Estimates for ideal, clean interfaces

Formula, Functional, Remark, W_sep [J m-2]
Y5Ge3(10-10) on a ScNi2(111) substrate, ML-predicted r2SCAN+rVV10, -, 3.24
cubic HfO2(111) on a 6H SiC(0001)A substrate, ML-predicted r2SCAN+rVV10, -, 1.9
Ir(111)/LaGaO3(100) interface, ML-predicted r2SCAN+rVV10, this method failed a lab check: a work of adhesion's change between two substrates, 1.49
TiC(100) on a VN(100) substrate, ML-predicted r2SCAN+rVV10, -, 1.51
Nb3Te(110) on a cubic CdSe(110) substrate, ML-predicted r2SCAN+rVV10, this method failed a lab check: work of separation, 2.29
Fm-3m TaC(100) on Cmcm VB(111), ML-predicted r2SCAN+rVV10, -, 3.1
ThIr5(0001) on an InF3(0001) substrate, ML-predicted r2SCAN+rVV10, this method failed a lab check: work of separation, 1.78
NiB(010) on a VTc(111) substrate, ML-predicted r2SCAN+rVV10, -, 4.4
Fm-3m Ir(111) on Pm-3m YbIn(111), ML-predicted r2SCAN+rVV10, -, 3.35
HfW2(100) on a hexagonal GaN(11-20) substrate, ML-predicted r2SCAN+rVV10, this method failed a lab check: work of separation, 3.7
TaGe2(10-11) on a TiSi2(001) [Fddd] substrate, ML-predicted r2SCAN+rVV10, -, 2.69
BP(110) on a Cu2GeSe3(010) substrate, ML-predicted r2SCAN+rVV10, -, 1.32
V(110) on a TiTe2(0001) substrate, ML-predicted r2SCAN+rVV10, -, 2.03
cubic CdS(100) on a Sb2Se3(101) substrate, ML-predicted r2SCAN+rVV10, -, 0.33
Y5Ge3(10-10) on a TaAs(001) substrate, ML-predicted r2SCAN+rVV10, -, 3.41
Tl(0001) on LiNbO3(11−20) (lithium niobate structure), ML-predicted r2SCAN+rVV10, this method failed a lab check: a work of adhesion's change between two substrates, 0.41